compound & symmetry & system & theory & remark & result \\
\hline
R-3m NaHoS2(0001)/R-3m Sb2Te3(0001) junction & - & - & ML-r²SCAN+rVV10 with HSE06 band edges & 4f levels left out & valence band offset (NaHoS2 relative to Sb2Te3) 0.11 eV \\
Ga2Au4CuY & #166 & - & ML-r²SCAN & - & K0 110 GPa \\
SrCuGeO4·H2O & #14 & - & ML-r²SCAN & - & K0 81 GPa \\
Al3Ti5 & #140 & Ti vacancy migration, path: the easiest & ML-r²SCAN on a learned potential's paths & - & Em 0.60 eV \\
B2AuZn & #119 & - & ML-r²SCAN & - & K0 161 GPa \\
1L-Sb2Te3 contacted by Os(10-10) & - & - & ML-r²SCAN+rVV10 & - & rigid work of separation 3.36 J/m^2 \\
NiMg2H4 & #44 & - & ML-r²SCAN & - & me* 0.57 mₑ \\
Al2Sr4SiPN5 & #8 & neutral V(N) center, in the nitrogen-rich limit & ML-r²SCAN & - & ΔEf 4.00 eV \\
Sn2Ga2Au7Ag & #139 & - & ML-r²SCAN & - & plasma energy 6.09 eV \\
Ru2Ta2Zr & #227 & - & ML-r²SCAN & - & plasma energy 3.97 eV \\
a-P40Te60 (at.%) & - & - & ML-r²SCAN+rVV10 & a learned potential made the glass & Young's modulus of elasticity 20.6 GPa \\
Al7Au2Ca3 & #121 & - & ML-r²SCAN & - & plasma energy 4.28 eV \\
Cs2NiTe2S & P1 & - & ML-r²SCAN+rVV10 & - & hole effective mass mp* 3.4 mₑ \\
dittmarite-type NH4MnPO4·H2O & - & - & ML-HSE & - & electronic dielectric constant 2.52 \\
solid solution of mercury in aluminum at a temperature of 750 K & - & - & ML-r²SCAN & - & ΔG_seg at grain boundaries -0.42 eV \\
Ti4SrCa3O12 & #2 & - & ML-GW (G₀W₀@r²SCAN) & - & estimated bandgap 3.90 eV \\
Y2ScCu & Imm2 & (100) surface & ML-r²SCAN & - & γ_surf 1.18 J/m^2 \\
K2Sr(SO4)2·H2O & P21/m & - & ML-r²SCAN & - & electronic dielectric constant 2.33 \\
Pt3Y deposited on amorphous HfO2 & - & - & ML-r²SCAN & a learned potential made the glass & unrelaxed work of adhesion 2.53 J/m^2 \\
a-(Al2O3)0.442(MgO)0.372(La2O3)0.109(SiO2)0.078 & - & - & ML-r²SCAN & a learned potential made the glass & energy of formation (E_form) -3.16 eV/atom \\
Fe7Ag24GdF48 & #2 & - & ML-r²SCAN & - & estimated bandgap 1.00 eV \\
(001) Li3Sr2PS6 surface & #15 & from the bulk band edges & ML-HSE & - & valence band maximum below the vacuum level 5.58 eV \\
CrOCl homobilayer & - & - & ML-r²SCAN+rVV10 & this method failed a lab check & work of separation W_sep 0.238 J/m^2 \\
Co4Al3GePC & #99 & - & ML-r²SCAN & - & estimated bandgap 0.00 eV \\